tetragonal BiZnMn2 (space group #123)
functional: ML-r²SCAN
ε2 at 5 eV excluding the intraband (Drude) term: 8.43

orthorhombic Ga5Y3Sb2 (space group #65)
functional: ML-r2SCAN+rVV10
ε2 at 5 eV excluding the intraband (Drude) term: 8.03

orthorhombic In4IrMgBa2 (space group #38)
functional: ML-r²SCAN
ε2 at 5 eV excluding the intraband (Drude) term: 4.81

tetragonal Co2Ga3Zn3Al2Sc2 (space group #115)
functional: ML-r²SCAN
ε2 at 5 eV excluding the intraband (Drude) term: 10.1

hexagonal Al5PdCa4Sr (space group #187)
functional: ML-r²SCAN
ε2 at 5 eV excluding the intraband (Drude) term: 4.73

TiGe2Al3 (space group P4/mmm)
functional: ML-r²SCAN
ε2 at 5 eV excluding the intraband (Drude) term: 10.6

rhombohedral Ga6IrRhBa2 (space group #166)
functional: ML-r²SCAN
ε2 at 5 eV excluding the intraband (Drude) term: 6.83

YMgCu2Ga2 (space group P-3m1)
functional: ML-r²SCAN
ε2 at 5 eV excluding the intraband (Drude) term: 7.82

orthorhombic Zn4Sr5Pt2 (space group #71)
functional: ML-r²SCAN
ε2 at 5 eV excluding the intraband (Drude) term: 3.46

Ca7Sn4Ge3Au4 (space group R3m)
functional: ML-r²SCAN
ε2 at 5 eV excluding the intraband (Drude) term: 6.22

Zr12MnZn3 (space group P-3m1)
functional: ML-r²SCAN
ε2 at 5 eV excluding the intraband (Drude) term: 7.32

monoclinic Sn3Pt2Ca (space group #12)
functional: ML-r²SCAN
ε2 at 5 eV excluding the intraband (Drude) term: 6.95

monoclinic PdTeS4 (space group #12)
functional: ML-r2SCAN+rVV10
ε2 at 5 eV excluding the intraband (Drude) term: 6.88

trigonal Rh9CuCrAl3Ta6 (space group #143)
functional: ML-r²SCAN
ε2 at 5 eV excluding the intraband (Drude) term: 12.5

tetragonal SnGaIr2 (space group #123)
functional: ML-r²SCAN
ε2 at 5 eV excluding the intraband (Drude) term: 9.4

cubic PdSrBa3 (space group #221)
functional: ML-r²SCAN
ε2 at 5 eV excluding the intraband (Drude) term: 1.92